Surrogate-model predictions

{"formula": "monoclinic ZrO2", "sg": "P21/c", "case": "Ge on the Zr site next to O on the Zr site", "xc": "estimated HSE06", "remark": "shallow levels aren't counted", "distance of the +2/+1 level below the conduction band [eV]": 4.11}
{"formula": "zinc-blende GaAs", "case": "substitutional C on the As sublattice next to interstitial Mn", "xc": "ML-estimated HSE06", "energy lowering upon pairing, C_As(-1) + Mn_i(0) → C_As–Mn_i(-1) [eV]": 0.2}
{"formula": "SiGe, ordered as zinc blende (the real alloy is random)", "case": "Pd atom occupying a Ge site next to a Be atom at an interstitial site", "xc": "surrogate HSE06", "remark": "shallow levels aren't counted", "0/-1 charge-state transition energy above the VBM [eV]": 0.88}
{"formula": "anatase TiO2", "case": "Si in place of one Ti atom next to Zn on the Ti site", "xc": "ML-HSE06", "energy lowering upon pairing, Si_Ti(0) + Zn_Ti(0) → Si_Ti–Zn_Ti(0) [eV]": 0.51}
{"formula": "β-Ga2O3", "case": "substitutional Ti on the Ga site next to Fe at an interstitial site", "xc": "estimated HSE06", "remark": "shallow levels aren't counted", "+1/0 level relative to the VBM [eV]": 3.86}
{"formula": "sinoite (Si2N2O)", "case": "single C atom replacing N adjacent to Ga on the Si sublattice", "xc": "ML-predicted HSE06", "remark": "shallow levels aren't counted", "thermodynamic charge transition level (-1/-2) from the valence band [eV]": 3.79}
{"formula": "HfSiO4", "sg": "I41/amd", "case": "Br interstitial carrying total charge +3, zircon-type", "xc": "ML-predicted HSE06", "migration enthalpy [eV]": 1.26}
{"formula": "monoclinic HfO2", "sg": "P21/c", "case": "arsenic replacing a hafnium atom next to carbon at an oxygen site", "xc": "estimated HSE06", "remark": "shallow levels aren't counted", "thermodynamic +3/+1 level above the valence band [eV]": 2.89}
{"formula": "beta-Si3N4", "case": "Na_Si substitutional defect immediately neighbouring the C-on-Si substitution", "xc": "ML-predicted HSE06", "remark": "shallow levels aren't counted", "(+1/0) level measured from the valence band maximum [eV]": 0.64}
{"formula": "InGaZnO4", "sg": "P2/m", "case": "complex of phosphorus on the oxygen site and interstitial lithium, an ordered alloy", "xc": "ML-HSE06", "remark": "shallow levels aren't counted", "transition level above valence band (+2/0) [eV]": 1.69}
{"formula": "θ-Al2O3", "case": "Cu_i-Cu_i pair", "xc": "surrogate HSE06", "binding energy (Fermi level at mid-gap) [eV]": -0.12}
{"formula": "periclase (MgO)", "case": "Ti_Mg-Zr_Mg pair", "xc": "ML-estimated HSE06", "complex binding energy, Ti_Mg(+1) + Zr_Mg(+2) → Ti_Mg–Zr_Mg(+3) [eV]": -0.72}
{"formula": "C", "sg": "Fd-3m", "case": "S migration by the interstitial mechanism, diamond-cubic, charge +2", "xc": "ML-r2SCAN", "kinetic barrier to long-range diffusion [eV]": 2.86}
{"formula": "wurtzite AlN", "case": "hafnium on the aluminum site paired with substitutional silicon on the nitrogen sublattice", "xc": "ML-estimated HSE06", "association energy for Hf_Al(+1) + Si_N(+1) → Hf_Al–Si_N(+2) [eV]": -0.27}
{"formula": "CuAu-I ordered InGaAs2", "case": "Ti_Ga-Ti_Ga pair, an ordered alloy", "xc": "estimated HSE06", "binding energy with pair and constituents neutral [eV]": -0.26}
{"formula": "ZnS", "sg": "F-43m", "case": "vanadium migration by the interstitial mechanism, zinc-blende, charge +2", "xc": "ML-DFT-r2SCAN", "migration barrier [eV]": 1.23}
{"formula": "4H-SiC", "case": "Ta_Si-V_Si pair in charge state +3", "xc": "estimated r2SCAN", "rate-limiting migration barrier [eV]": 5.23}
{"formula": "α-quartz SiO2", "case": "mobile interstitial Sb in the +5 charge state", "xc": "ML-estimated r2SCAN", "hopping barrier for long-range diffusion [eV]": 1.6}
{"formula": "Hf0.5Zr0.5O2 in hafnia's polar orthorhombic form, with Hf and Zr in alternate (001) planes", "case": "nearest-neighbour pair of Sc at a site normally held by Hf and one La atom in place of a host Zr atom", "xc": "surrogate HSE06", "Fermi-level-dependent binding energy at mid-gap [eV]": -0.1}
{"formula": "Y3Al5O12", "sg": "Ia-3d", "case": "Re migration by the interstitial mechanism, garnet, charge +2", "xc": "surrogate r2SCAN", "hopping barrier for long-range diffusion [eV]": 1.3}
{"formula": "Ge", "case": "Nb_Ge bound to a nearest-neighbour Ge vacancy in the -1 charge state, diamond-cubic", "xc": "ML-predicted r2SCAN", "diffusion barrier [eV]": 1.62}
{"formula": "cubic In2O3", "case": "substitutional Mo on the In site as a nearest neighbour of an interstitial K atom", "xc": "ML-predicted HSE06", "complex binding energy, Mo_In(+2) + K_i(+1) → Mo_In–K_i(+3) [eV]": -0.64}
{"formula": "wurtzite GaN", "sg": "P63mc", "case": "Ag_Ga-Cl_N pair", "xc": "surrogate HSE06", "binding energy when E_F lies at mid-gap [eV]": 2.59}
{"formula": "zinc-blende GaP", "case": "interstitial Zr atoms in the +4 charge state", "xc": "ML-predicted r2SCAN", "migration barrier [eV]": 2.24}
{"formula": "Co", "sg": "P63/mmc", "case": "substitutional Ba on the Co sublattice diffusing with a Co vacancy, hcp", "xc": "ML-estimated r2SCAN", "migration barrier [eV]": 1.56}
{"formula": "bulk 2H-WSe2", "case": "Zr(i)^+1", "xc": "ML-predicted r2SCAN", "migration energy [eV]": 1.73}
{"formula": "2H-WS2", "sg": "P63/mmc", "case": "La occupying one W site and an interstitial Cr atom side by side", "xc": "estimated HSE06", "fixed-charge binding energy (q = 0) [eV]": 1.62}
{"formula": "tetragonal SrTiO3", "sg": "I4/mcm", "case": "nearest-neighbour pair of a single Lu atom replacing Ti and Zn occupying one Sr site", "xc": "estimated HSE06", "binding energy, neutral complex from neutral partners [eV]": 0.34}
{"formula": "diamond cubic Si", "sg": "Fd-3m", "case": "nearest-neighbor pair of interstitial nitrogen and a manganese atom at an interstitial site", "xc": "estimated HSE06", "binding energy with the Fermi level at the valence band's top [eV]": 1.21}
{"formula": "CdTe", "case": "+3 state of N on Te moving with a neighbouring V_Te, zinc-blende", "xc": "ML-predicted r2SCAN", "kinetic barrier to long-range diffusion [eV]": 1.22}
{"formula": "zinc-blende BAs", "case": "-1 state of Zr_B + V_B complex", "xc": "ML-predicted r2SCAN", "migration barrier [eV]": 3.63}
{"formula": "quartz-type GeO2", "case": "Ba_Ge-In_Ge complex", "xc": "ML-predicted HSE06", "remark": "shallow levels aren't counted", "energy of the 0/-1 transition below the conduction band bottom [eV]": 3.74}